Estimates from a network trained on simulations for possibly hypothetical materials (not simulated directly).

Formula; Space group; Case; Theory; Remark; Result
Br3 Cl1 Li1 Rb2; Amm2, orthorhombic; -; ML-r²SCAN+rVV10; -; estimated bandgap 1.4 eV
Co1 Se2 Zn1; I4̄2d, tetragonal; -; ML-DD-r²SCANH with spin-orbit coupling; -; estimated bandgap 2.5 eV
(102)-oriented Cu1 Li2 Mg4 Se6 surface; I4̄, tetragonal; -; ML-DFT (r2SCAN); -; surface energy σ 0.5 J m⁻²
amorphous Bi26Te53Se21; -; -; ML-r²SCAN+rVV10; a learned potential made the glass; formation energy per atom -0.1 eV/atom
La0.5Y0.5LuO3/La0.5Bi0.5InO3 on Ba0.5Pb0.5ZrO3(001); -; -; an ML model of a dielectric-dependent hybrid with spin–orbit coupling; this method failed a lab check; CBO (La₀.₅Bi₀.₅InO₃ relative to La₀.₅Y₀.₅LuO₃) -2.2 eV
B31 O48 Re1; R3, rhombohedral; -; ML-hybrid DFT (HSE06); -; estimated bandgap 2.7 eV
glassy Hf₀.₆Zr₀.₂P₀.₂O₀.₄₆₇N₁.₀₈₉; -; -; ML-r²SCAN with HSE06's shift; "a learned potential made the glass; this method failed a lab check"; estimated Tauc bandgap Eg 3.0 eV
NaLiBe3O4; C2/m; -; ML-DFT (r2SCAN); -; electronic contribution to the dielectric constant from r2SCAN 2.7
CsAlSi7Te12; P1; Si vacancy; ML-r²SCAN with HSE06 band edges; further charges may be stable; acceptor ionization energy (0/−) 1.4 eV
S6 Sb9 Te3 Ti2; C2/m, monoclinic; -; ML-r²SCAN+rVV10; -; bulk modulus 28 GPa
Al1 Ti2 V1; P4/mmm, tetragonal; neutral aluminum-site vacancy, Al-rich; ML-DFT (r2SCAN); -; E_form 3.0 eV
nickel in molybdenum at 600 K; -; -; ML-DFT (r2SCAN); -; Gibbs free energy of grain boundary segregation -1.2 eV
CuPd(110) on Al2SiO5(101) (andalusite structure); -; -; ML-r²SCAN+rVV10; this method failed a lab check; W_sep 0.8 J m⁻²
scandium(III) oxide; R3̄c, rhombohedral; gallium interstitial defect; an ML model of the study of a defect (r²SCAN, against HSE06's band edges, with one trapped carrier's self-interaction removed); further charges may be stable; mid-gap defect formation energy in the most favourable chemical-potential limit 1.5 eV
rubidium cadmium chloride; Pnma, orthorhombic; cadmium-site thulium; ML-r²SCAN+rVV10 with HSE06 band edges; "further charges may be stable; 4f levels left out"; E(+/0) - E_VBM 4.2 eV
F5 Rb1 Zr1; C2/c, monoclinic; -; ML-r²SCAN+rVV10; -; valence-band hole effective mass 17 m_e